Note: every value here is a machine-learned estimate of the named method's result; none was calculated or measured. Some random noise has been added.

[estimated r2SCAN] The interfacial work of separation (both surfaces relaxed, impurity retained by the one that binds it more strongly) for an overlayer of Pt(001) on paratellurite-type TeO2(101) with 7.7 Al atoms per square nanometre at the buried interface (remark: not checked against measurements) is 2.4 J/m².
For Pt(001) deposited over 2.6 S atoms per square nanometre on zircon-type HfSiO4(100) (remark: not checked against measurements), we find the estimated r2SCAN separation energy per unit area (after relaxation, impurity kept on the side that minimizes the energy) to be about 0.1 J/m².
For the Pd(001)/corundum-type Al2O3(11-20) junction incorporating an amount of F equivalent to 0.44 ML (remark: not checked against measurements), the estimated r2SCAN relaxed separation work (lower of the values for leaving the impurity on the film or on the substrate) is 2.1 J/m2.
Estimated relaxed adhesion energy (work per area to split the interface, minimized over which surface keeps the impurity) for a film of Nb(110) on B-type pentoxide-type Nb2O5(111) with 6.9 Cl atoms per square nanometre at the interface (remark: not checked against measurements) (estimated r2SCAN): 0.1 J/m2.
